Estimates, from a fitted model

For each compound: ML-estimated band-gap energy [eV]; ML-estimated formation enthalpy per atom [eV/atom]; ML-estimated hardness [GPa]; ML-estimated total thermal conductivity [W/(cm K)]; ML-estimated polycrystalline bulk modulus [GPa]
K₀.₈₅Rb₀.₁₅HF₂, 10.18 -2.42 0.56 0.015 23.3
KMg₀.₉₇Zn₀.₀₃Sb, 1.00 -0.66 1.8 0.030 25.5
Ru₀.₉₈Bi₀.₀₂O₂, 0.55 -1.07 17 0.25 270
In₂Ag₂Te₅Hg, 0.64 -0.27 0.9 0.0070 33.3
GaSi₀.₉₂Ge₀.₀₈AgSe₄, 2.53 -0.56 3.3 0.0071 40.7
YMn0.9Zn0.1O3, 1.53 -3.02 13 0.030 174
HfCu₃Si₂O₉, 3.13 -2.33 7.3 0.031 95
CuGe2As3, 0.61 -0.06 5.4 0.060 74
Na₃Nb₂PSe₁₁, 1.60 -0.75 1.3 0.009 22.1
Ca0.98Sr0.02O, 6.87 -3.29 5.6 0.16 112
Li2S2, 2.21 -1.14 1.4 0.025 31.8
DyCuPbS₃, 1.71 -1.23 1.9 0.008 55
Nb2VS0.03Se3.97, 0.26 -1.00 4.4 0.018 92
Sb3BrO4, 2.90 -1.36 1.9 0.015 28.7
Tl₃AsSe₄, 1.28 -0.26 0.54 0.0034 20.2
Sr₄SbPO (No. 107), 1.49 -1.74 3.1 0.011 48.9